ML-DFT-r2SCAN predicts that RbCdPO4 in P2_1 has a band center of the strongest IR absorption of 1088 1/cm. ML-r²SCAN+rVV10 and r²SCAN gives Ba2ZrSe4 in P2_1/m a band center of the strongest IR absorption of 267 1/cm. ML-DFT-r2SCAN gives K2P2TeO8 in P4bm a band center of the strongest IR absorption of 918 1/cm. ML-r²SCAN+rVV10 and r²SCAN predicts that BiGaFe2S6 in Pnma has a band center of the strongest IR absorption of 270 1/cm.